Surrogate-model predictions

tantalum(110) grown on platinum digermanide (110)
functional: ML-r²SCAN+rVV10
work of separation: 3.3 J/m²

niobium diselenide (0001) grown on sodium arsenide (0001)
functional: ML-r²SCAN+rVV10
remark: this method failed a lab check: work of separation
work of separation: 0.75 J/m²

palladium diarsenide (100) grown on cuprous chromite (1-102)
functional: ML-r²SCAN+rVV10
remark: this method failed a lab check: work of separation
work of separation: 1.26 J/m²

scandium monosilicide (111) grown on Cu3Au(100)
functional: ML-r²SCAN+rVV10
work of separation: 3.01 J/m²

yttrium tetraboride (100) grown on YGa2(0001)
functional: ML-r²SCAN+rVV10
work of separation: 2.75 J/m²

Pm-3m ZrIr3(100) on P212121 As2O5(100)
functional: ML-r²SCAN+rVV10
remark: this method failed a lab check: work of separation
work of separation: 3.15 J/m²

Cmcm HfSi2(010) on P42/mnm MoO2(001)
functional: ML-r²SCAN+rVV10
work of separation: 3.82 J/m²

indium bismuthide (102) grown on trigonal silica(10-10)
functional: ML-r²SCAN+rVV10
remark: this method failed a lab check: work of separation
work of separation: 1.6 J/m²

MgPd(111) grown on NdCd(100)
functional: ML-r²SCAN+rVV10
work of separation: 2.8 J/m²

cuprous chromite (1-102) grown on silver gallium selenide (101)
functional: ML-r²SCAN+rVV10
work of separation: 1.03 J/m²

Fm-3m Rb2O(110) on Fm-3m CaO(100)
functional: ML-r²SCAN+rVV10
work of separation: 0.51 J/m²

tantalum monoboride (010) grown on hexagonal cadmium sulfide (11-20)
functional: ML-r²SCAN+rVV10
remark: this method failed a lab check: work of separation
work of separation: 2.31 J/m²

SrGa4(101) grown on hexagonal niobium nitride (10-12)
functional: ML-r²SCAN+rVV10
work of separation: 3.2 J/m²

niobium diantimonide (10-1) grown on CuAu3(111)
functional: ML-r²SCAN+rVV10
work of separation: 1.5 J/m²

titanium ditelluride (0001) grown on Cu3Sn(021)
functional: ML-r²SCAN+rVV10
work of separation: 0.68 J/m²

Cu3Au(111) coating on potassium bromide (001)
functional: ML-r²SCAN+rVV10
remark: this method failed a lab check: a work of adhesion's change between two substrates
work of separation: 0.45 J/m²

iridium(111) coating on calcium titanate (001)
functional: ML-r²SCAN+rVV10
remark: this method failed a lab check: a work of adhesion's change between two substrates
work of separation: 1.16 J/m²

AlTi4N3(0001) grown on BaPd(111)
functional: ML-r²SCAN+rVV10
work of separation: 2.6 J/m²

Nb4O5(100) grown on silver indium oxide (01-12)
functional: ML-r²SCAN+rVV10
remark: this method failed a lab check: work of separation
work of separation: 2.41 J/m²

yttrium antimonide (100) grown on V8N(110)
functional: ML-r²SCAN+rVV10
work of separation: 2.6 J/m²

Pm-3m CsAu(110) on P21/m HfSe3(10-1)
functional: ML-r²SCAN+rVV10
work of separation: 0.49 J/m²

Pt2Te3(0001) grown on titanium dioxide (101) (I4_1/amd)
functional: ML-r²SCAN+rVV10
remark: this method failed a lab check: work of separation
work of separation: 0.33 J/m²

CaAgP(10-10) grown on cubic germanium telluride (111)
functional: ML-r²SCAN+rVV10
work of separation: 1.39 J/m²

InGaP2(001) [zincblende (100)] grown on Bi2In4S9(100)
functional: ML-r²SCAN+rVV10
work of separation: 0.51 J/m²